These calculated values have been blurred a little, so none is exact

With approximate hybrid DFT (HSE06), we obtain for the complex formed by a hydrogen interstitial defect and substitutional gallium on the tin site in rutile tin dioxide an E_bind (Ga_Sn× + H_i• → (Ga_Sn-H_i)•, positive if bound) of 0.09 eV.

Calculations on the complex formed by a cobalt interstitial defect and a germanium substitutional in c-silicon with approximate hybrid DFT (HSE06) yield an E_bind (neutral defects, positive if bound) of 0.08 eV.

Calculations on a silicon–germanium divacancy in zinc-blende Si0.5Ge0.5 (modeled as an ordered alloy) with approximate hybrid DFT (HSE06) (remark: v_Ge–v_Si can rearrange into a lower defect; v_Ge(-2) can rearrange into a lower defect) yield an E_bind (V_Ge′′ + V_Si′ → (V_Ge-V_Si)′′′, positive if bound) of 1.74 eV.

With approximate hybrid DFT (HSE06), we obtain for C on Si's site next to interstitial K in alpha-quartz SiO2 [P3221] an E_bind (C_Si× + K_i× → (C_Si-K_i)×, positive if bound) of 1.95 eV.

With approximate hybrid DFT (HSE06), we obtain for the complex formed by substitutional tungsten on the hafnium site and substitutional silicon on the hafnium site in monoclinic hafnium oxide an E_bind (Si_Hf′ + W_Hf× → (Si_Hf-W_Hf)′, positive if bound) of 0.25 eV.

With approximate hybrid DFT (HSE06), we obtain for the complex formed by substitutional titanium on the gallium site and substitutional silicon on the gallium site in beta-gallium oxide [C2/m, no. 12] an E_bind (Fermi level at the conduction band minimum, positive if bound) of -0.27 eV.

Calculations on a vacancy of O next to a vacancy of Si in ZrSiO4 [I41/amd] with approximate hybrid DFT (HSE06) (remark: the host may rearrange around v_O–v_Si(+1); v_O–v_Si can rearrange into a lower defect; the host may rearrange around v_Si(-1); v_Si can rearrange into a lower defect) yield an E_bind (V_O•• + V_Si′ → (V_O-V_Si)•, positive if bound) of 3.97 eV.

Calculations on the complex formed by an yttrium monovacancy and substitutional germanium on the yttrium site in C-type yttrium oxide with approximate hybrid DFT (HSE06) yield an E_bind (Ge_Y• + V_Y′′′ → (Ge_Y-V_Y)′′, positive if bound) of 1.08 eV.

Calculations on the complex formed by substitutional magnesium on the boron site and substitutional magnesium on the boron site in zinc-blende boron nitride with approximate hybrid DFT (HSE06) yield an E_bind (Mg_B′ + Mg_B′ → (Mg_B-Mg_B)′′, positive if bound) of -1.21 eV.

With approximate hybrid DFT (HSE06), we obtain for Al on Sc's site next to F on O's site in cubic Sc2O3 [Ia-3] an E_bind (Al_Sc× + F_O′ → (Al_Sc-F_O)′, positive if bound) of 0.03 eV.

With approximate hybrid DFT (HSE06), we obtain for the complex formed by substitutional nitrogen on the oxygen site and substitutional fluorine on the oxygen site in hexagonal lanthanum oxide (remark: the host may rearrange around F_O–N_O(+6); F_O–N_O(+6) may not be converged; the host may rearrange around N_O(+7); N_O(+7) may not be converged) an E_bind (Fermi level at the host's own trapped hole's level, positive if bound) of -1.15 eV.

Calculations on a vacancy of Al next to a vacancy of N in wurtzite AlN [P63mc] with approximate hybrid DFT (HSE06) (remark: v_Al can rearrange into a lower defect) yield an E_bind (V_Al′ + V_N• → (V_Al-V_N)×, positive if bound) of 2.9 eV.

With approximate hybrid DFT (HSE06), we obtain for the complex formed by substitutional scandium on the titanium site and substitutional lanthanum on the strontium site in tetragonal strontium titanate [I4/mcm, no. 140] (remark: sensitive to the host's soft mode; the perfect host can distort, which the reference lacks) an E_bind (neutral defects, positive if bound) of 2.5 eV.

Calculations on the complex formed by a molybdenum monovacancy and substitutional tungsten on the molybdenum site in molybdenite (molybdenum disulfide) [P6_3/mmc, no. 194] with approximate hybrid DFT (HSE06) yield an E_bind (neutral defects, positive if bound) of -0.13 eV.

Calculations on the complex formed by a tin substitutional and an arsenic substitutional in cubic diamond (carbon) with approximate hybrid DFT (HSE06) (remark: As_C–Sn_C(0) may not be converged) yield an E_bind (As_C× + Sn_C× → (As_C-Sn_C)×, positive if bound) of -2.38 eV.

With approximate hybrid DFT (HSE06), we obtain for the complex formed by a gallium substitutional and an arsenic substitutional in α-germanium an E_bind (As_Ge• + Ga_Ge′ → (As_Ge-Ga_Ge)×, positive if bound) of 0.67 eV.

Calculations on the complex formed by a nitrogen monovacancy and substitutional hafnium on the silicon site in beta-silicon nitride with approximate hybrid DFT (HSE06) yield an E_bind (neutral defects, positive if bound) of 3.02 eV.

Calculations on the complex formed by substitutional lithium on the gallium site and substitutional carbon on the gallium site in alpha-gallium nitride with approximate hybrid DFT (HSE06) (remark: the host may rearrange around C_Ga–Li_Ga(+2)) yield an E_bind (Fermi level at the valence band maximum, positive if bound) of 1.33 eV.

With approximate hybrid DFT (HSE06), we obtain for the complex formed by substitutional yttrium on the zirconium site and substitutional magnesium on the hafnium site in monoclinic ordered Hf0.5Zr0.5O2 [Pc, no. 7] (modeled as an ordered alloy) (remark: the host may rearrange around Mg_Hf–Y_Zr(0); the host may rearrange around Mg_Hf(+1); a lower state of Mg_Hf(+1) may be missing) an E_bind (Mg_Hf• + Y_Zr′ → (Mg_Hf-Y_Zr)×, positive if bound) of 0.84 eV.

Calculations on Hf on Al's site next to Si on Al's site in α-Al2O3 [R-3c] with approximate hybrid DFT (HSE06) yield an E_bind (neutral defects, positive if bound) of 3.46 eV.

With approximate hybrid DFT (HSE06), we obtain for the complex formed by a hydrogen interstitial defect and substitutional tin on the gallium site in monoclinic IGZO [P2/m, no. 10] (modeled as an ordered alloy) an E_bind (neutral defects, positive if bound) of -0.38 eV.

Calculations on the complex formed by a gallium monovacancy and substitutional tellurium on the phosphorus site in zinc-blende gallium phosphide with approximate hybrid DFT (HSE06) (remark: v_Ga can rearrange into a lower defect) yield an E_bind (Te_P• + V_Ga′ → (Te_P-V_Ga)×, positive if bound) of 1.27 eV.

Calculations on the complex formed by a hydrogen interstitial defect and substitutional phosphorus on the silicon site in sinoite (disilicon dinitride oxide) with approximate hybrid DFT (HSE06) (remark: P_Si–H_i(+2) is lower with its parts further apart) yield an E_bind (P_Si• + H_i• → (P_Si-H_i)••, positive if bound) of -1.15 eV.

Calculations on the complex formed by an oxygen monovacancy and substitutional fluorine on the oxygen site in zircon-type hafnium silicate with approximate hybrid DFT (HSE06) yield an E_bind (F_O• + V_O× → (F_O-V_O)•, positive if bound) of 0.34 eV.